Machine-learning estimates, not calculations

a cubic ScAl$_3$(110)/hexagonal Pt$_2$Si$_3$(10-10) stack was studied in ML-predicted r2SCAN+rVV10, where its interfacial work of separation equals 2.54 J/m2.
Within ML-predicted r2SCAN+rVV10, a face-centered cubic Al(110)/trigonal Ag$_2$F(01-11) stack is found to have an interfacial work of separation of 2.19 J/m2.
Within ML-predicted r2SCAN+rVV10, a cubic ErSb(100)/hexagonal LaZn$_5$(11-21) stack is found to have an interfacial work of separation of 1.51 J/m2.
Im-3m Mo(111) on P-3m1 PdTe2(0001) was studied in ML-predicted r2SCAN+rVV10, where its interfacial work of separation equals 2.68 J/m2.
a face-centered cubic Pd(100)/cubic GaAs(111)A stack was studied in ML-predicted r2SCAN+rVV10 (remark: this method failed a lab check: work of separation), where its interfacial work of separation equals 2.52 J/m2.
Within ML-predicted r2SCAN+rVV10, a Sr(001)/HfO$_2$(001) (baddeleyite structure) stack (remark: this method failed a lab check: a work of adhesion's change between two substrates) is found to have an interfacial work of separation of 1.44 J/m2.
an orthorhombic V$_6$Si$_5$(010)/D8m W$_5$Si$_3$(100) stack was studied in ML-predicted r2SCAN+rVV10, where its interfacial work of separation equals 3.06 J/m2.
Within ML-predicted r2SCAN+rVV10, a Mn5Si3-type Ti$_5$Si$_3$(10-10)/orthorhombic LiB$_3$O$_5$(100) stack (remark: this method failed a lab check: work of separation) is found to have an interfacial work of separation of 1.44 J/m2.
Within ML-predicted r2SCAN+rVV10, a rhombohedral PdCoO$_2$(01-15)/rhombohedral Zr$_3$O(0001) stack is found to have an interfacial work of separation of 4.79 J/m2.
a zinc-blende AgI(100)/cubic PbS(100) stack was studied in ML-predicted r2SCAN+rVV10, where its interfacial work of separation equals 0.38 J/m2.
a hexagonal Ti(10-11)/α-Ti$_3$SiC$_2$(0001) stack was studied in ML-predicted r2SCAN+rVV10, where its interfacial work of separation equals 5.13 J/m2.
a tetragonal NbP(001)/tetragonal ZrS(001) stack was studied in ML-predicted r2SCAN+rVV10, where its interfacial work of separation equals 2.67 J/m2.
Within ML-predicted r2SCAN+rVV10, a cubic AlP(111)A/trigonal CaMg$_2$Sb$_2$(0001) stack is found to have an interfacial work of separation of 1.16 J/m2.
P-6m2 MoP(10-11) on Pnma GaO2H(100) was studied in ML-predicted r2SCAN+rVV10 (remark: this method failed a lab check: work of separation), where its interfacial work of separation equals 0.92 J/m2.
Within ML-predicted r2SCAN+rVV10, a hexagonal NbSi$_2$(10-11)/triclinic CaGe$_2$O$_5$(010) stack (remark: this method failed a lab check: work of separation) is found to have an interfacial work of separation of 0.98 J/m2.
Within ML-predicted r2SCAN+rVV10, an orthorhombic CdP$_2$(100)/cubic LaAlO$_3$(100) stack is found to have an interfacial work of separation of 0.83 J/m2.
Within ML-predicted r2SCAN+rVV10, a cubic LaCd(110)/tetragonal Ga$_2$AsP(100) [zincblende (110)] stack (remark: this method failed a lab check: work of separation) is found to have an interfacial work of separation of 2.13 J/m2.
Pm-3m NbIr3(100) on P63/mmc Na3Sb(0001) was studied in ML-predicted r2SCAN+rVV10 (remark: this method failed a lab check: work of separation), where its interfacial work of separation equals 1.69 J/m2.
a NaCl-type InTe(100)/tetragonal Fe$_2$B(001) stack was studied in ML-predicted r2SCAN+rVV10, where its interfacial work of separation equals 2.45 J/m2.
a monoclinic As$_2$S$_3$(010)/cubic Mg$_2$Sn(111) stack was studied in ML-predicted r2SCAN+rVV10, where its interfacial work of separation equals 0.61 J/m2.
Within ML-predicted r2SCAN+rVV10, a bcc Cr(110)/tetragonal V$_3$B$_2$(100) stack is found to have an interfacial work of separation of 5.04 J/m2.
a rhombohedral Sb$_2$TeSe$_2$(0001)/α-GaGeTe(0001) stack was studied in ML-predicted r2SCAN+rVV10, where its interfacial work of separation equals 0.28 J/m2.
a tetragonal Zr$_9$S$_2$(001)/trigonal Ti$_3$O(10-10) stack was studied in ML-predicted r2SCAN+rVV10, where its interfacial work of separation equals 3.67 J/m2.
a trigonal Ag$_2$F(01-11)/cubic SrS(100) stack was studied in ML-predicted r2SCAN+rVV10 (remark: this method failed a lab check: work of separation), where its interfacial work of separation equals 0.98 J/m2.
a tetragonal Ta$_4$N$_5$(001)/cubic CaTe(100) stack was studied in ML-predicted r2SCAN+rVV10 (remark: this method failed a lab check: work of separation), where its interfacial work of separation equals 0.86 J/m2.
a trigonal Ag$_2$F(10-10)/hexagonal Co(0001) stack was studied in ML-predicted r2SCAN+rVV10, where its interfacial work of separation equals 1.88 J/m2.
P6/mmm YB2(11-20) on I4/mmm HfH2(101) was studied in ML-predicted r2SCAN+rVV10, where its interfacial work of separation equals 2.34 J/m2.
a cubic MgAl$_2$O$_4$(111)/rhombohedral CrCl$_3$(0001) stack was studied in ML-predicted r2SCAN+rVV10, where its interfacial work of separation equals 0.41 J/m2.
Within ML-predicted r2SCAN+rVV10, Pnma Cr3C2(001) on I-42d AgGaSe2(101) (remark: this method failed a lab check: work of separation) is found to have an interfacial work of separation of 2.26 J/m2.
a cubic LuS(100)/body-centered cubic V(100) stack was studied in ML-predicted r2SCAN+rVV10, where its interfacial work of separation equals 2.13 J/m2.
a tetragonal FePt(101)/B3 BeTe(111)B stack was studied in ML-predicted r2SCAN+rVV10 (remark: this method failed a lab check: work of separation), where its interfacial work of separation equals 1.14 J/m2.
a hexagonal Zn(0001)/cubic CaTe(100) stack was studied in ML-predicted r2SCAN+rVV10 (remark: this method failed a lab check: work of separation), where its interfacial work of separation equals 0.54 J/m2.